Surrogate-model predictions

ScAl₃(111) covered by Cr₃C(010); estimated r²SCAN+rVV10; work of separation: 4.44 J/m²
Fm-3m Au(110) on R-3m RbHoS2(0001); estimated r²SCAN+rVV10 (remark: this method failed a lab check: work of separation); work of separation: 0.4 J/m²
Cmcm NiB(010) on F-43m CdSe(110); estimated r²SCAN+rVV10 (remark: this method failed a lab check: work of separation); work of separation: 0.95 J/m²
InI(001) covered by Ni₃Sn₄(100); estimated r²SCAN+rVV10 (remark: this method failed a lab check: work of separation); work of separation: 1.16 J/m²
orthorhombic CaSnO₃(100) covered by Cu₂GeSe₃(010); estimated r²SCAN+rVV10; work of separation: 1.23 J/m²
CsAgO(110) covered by Ta₂C(01-11); estimated r²SCAN+rVV10 (remark: this method failed a lab check: work of separation); work of separation: 1.1 J/m²
Fm-3m TbAs(100) on Pnma IrGe(011); estimated r²SCAN+rVV10; work of separation: 1.63 J/m²
VRh₃(100) covered by MnAl(001); estimated r²SCAN+rVV10; work of separation: 4.96 J/m²
Ti₃Al(0001) covered by Pt₂B(0001); estimated r²SCAN+rVV10; work of separation: 5.27 J/m²
Ni₂In₃(01-11) covered by TiAl(110); estimated r²SCAN+rVV10; work of separation: 2.33 J/m²
I-43d Th3Sb4(110) on P213 RuSi(110); estimated r²SCAN+rVV10; work of separation: 2.56 J/m²
MgO₂H₂(0001) covered by NiS(11-20); estimated r²SCAN+rVV10 (remark: this method failed a lab check: work of separation); work of separation: 0.39 J/m²
VP(10-10) covered by LaNi₂(100); estimated r²SCAN+rVV10; work of separation: 3 J/m²
BaNbO₃(100) covered by YMg(110); estimated r²SCAN+rVV10; work of separation: 1.76 J/m²
Fm-3m Ni(110) on Pm-3n V3Sb(111); estimated r²SCAN+rVV10; work of separation: 4.94 J/m²
CdP₂(010) covered by BaAg₅(11-21); estimated r²SCAN+rVV10 (remark: this method failed a lab check: work of separation); work of separation: 1.27 J/m²